A fitted model's guesses for possibly hypothetical materials.

ML-r²SCAN+rVV10 gives triclinic Sr<sub>2</sub>MgH<sub>6</sub> (P1, triclinic) a Young's modulus of 65 GPa.

ML-r2SCAN gives Cr2Ru5SiB2 (P4/mbm) an interband ε2 (0.5 eV) of 43.2.

ML-r²SCAN shifted to the HSE06 gap predicts that Ba2Sn3O8 (R-3m) has a direct absorption at 589 nm of 0.0 per μm.

ML-r2SCAN gives cubic Hf<sub>7</sub>TcO<sub>16</sub> (Fm-3m, cubic) a cohesive energy with spin-orbit coupling of 7.37 eV/atom.

ML-r²SCAN+rVV10 shifted to the HSE06 gap gives hexagonal TaBiSeS<sub>3</sub> (P-6m2, hexagonal) a refractive index at 589 nm (across c) of 4.09.

ML-r2SCAN predicts that Ta5Nb7 (Cmmm) has an interband ε2 (3 eV) of 18.0.

ML-r²SCAN shifted to the HSE06 gap predicts that trigonal SrCa<sub>2</sub>(OH)F<sub>5</sub> (P3m1, trigonal) has a birefringence at 589 nm of 0.0136.

ML-r2SCAN gives orthorhombic Er<sub>3</sub>Co<sub>2</sub>Ge<sub>3</sub> (Cmcm, orthorhombic) a universal anisotropy index of 0.125.

ML-r2SCAN gives CaNb2Ir2 (I4/mmm) a lowest plasma frequency of 3.33 eV.

ML-r²SCAN+rVV10 predicts that MAX-phase Ti<sub>2</sub>GaN(0001) deposited on hexagonal Si<sub>3</sub>N<sub>4</sub>(0001) has a shortest distance across of 2.08 Å.

ML-r2SCAN gives rhombohedral NbMo<sub>4</sub> (R-3m, rhombohedral) an interband ε2 (1.25 eV) of 34.6.

ML-r2SCAN gives LaMoCo11 (Imm2) a rms Fermi velocity of 1.96 ×10⁵ m/s.

ML-HSE06 predicts that triclinic SrSc<sub>3</sub>MnSe<sub>3</sub>O<sub>14</sub> (P-1, triclinic) has a birefringence of 0.102.

ML-r2SCAN gives hexagonal TiMgNi<sub>4</sub> (P6/mmm, hexagonal) a states at Fermi level of 0.588 per eV per atom.

ML-r2SCAN gives triclinic K<sub>2</sub>TiGe<sub>6</sub>O<sub>15</sub> (P-1, triclinic) an ionic permittivity of 8.5.

ML-r2SCAN predicts that rhombohedral Rb<sub>2</sub>RhSe<sub>3</sub>O<sub>12</sub> (R-3m, rhombohedral) has a hole mass (in the ab plane) of 4.8 m_e.

ML-r2SCAN gives orthorhombic CaAg<sub>2</sub>Ga (Cmcm, orthorhombic) an interband ε2 (1 eV) of 34.7.

ML-r2SCAN gives YbNiRhB2C (Cmcm) an interband ε2 (1.5 eV) of 23.6.

ML-r2SCAN gives rhombohedral Ba<sub>7</sub>Ru<sub>4</sub>O<sub>15</sub>Cl<sub>2</sub> (R-3m, rhombohedral) an interband ε2 (0.5 eV) of 4.09.

ML-r2SCAN gives NaTlF4 (Pbcm) a predicted gap slope with log volume of -1.06 eV.

ML-r2SCAN gives trigonal MnScIO<sub>6</sub> (P-31c, trigonal) an electron mass (along c) of 0.89 m_e.

ML-r²SCAN and r²SCAN+rVV10 gives monoclinic barium gallate (BaGa<sub>2</sub>O<sub>4</sub>) (C2/m, monoclinic) a refractive index of 1.80.

ML-r²SCAN+SOC predicts that LiSF5 (P4/nmm) has a valence spin splitting coefficient α of 0.0000 eV Å.

ML-r²SCAN+rVV10 predicts that orthorhombic Li<sub>4</sub>Al<sub>2</sub>CrRh<sub>3</sub> (Cmcm, orthorhombic) has a Young's modulus of 132 GPa.

ML-r²SCAN+U+rVV10 predicts that Na2TlCrBr6 (R3) has a distance to the next valence band of its spin of 0.180 eV.

ML-r2SCAN predicts that the (20-1) surface of Ac2O2(SO4) (C2/c) (from the bulk band edges) has an electron affinity of 0.74 eV.

ML-r2SCAN gives UCo4B4 (P42/nmc) a cohesive energy of 5.82 eV/atom.

ML-r2SCAN gives RuK2F6 (P4/mnc) a predicted gap slope with log volume of 0.06 eV.

ML-HSE06, on the structure from r²SCAN+U, of the electrons alone, at long wavelengths predicts that Li4Ni3Au5O16 (Cm) has a birefringence of 0.640.

ML-r²SCAN+rVV10 gives triclinic Ge<sub>16</sub>H<sub>12</sub>Ca<sub>3</sub>N<sub>2</sub>O<sub>16</sub> (P-1, triclinic) a distance to the next conduction band of 0.15 eV.

ML-r2SCAN gives tetragonal CoCuGeN (P4/nmm, tetragonal) an interband ε2 (2 eV) of 14.2.

ML-r2SCAN gives LuGa2F9 (R-3) a mean longitudinal polar phonon of 49.6 meV.